According to ML-r2SCAN, silver dissolved at low concentration in Ti (No. 194) has an enthalpy of solution from the pure element of 0.43 eV.

At the ML-r2SCAN level, a dilute Au solute in Ir (Fm-3m) shows an enthalpy of solution from the pure element of 1.44 eV.

According to ML-r2SCAN+rVV10, cobalt dissolved at low concentration in C (No. 194) has an enthalpy of solution from the pure element of 5.32 eV.

According to ML-r2SCAN, a dilute Mg solute in Nb (Im-3m) has an enthalpy of solution from the pure element of 0.73 eV.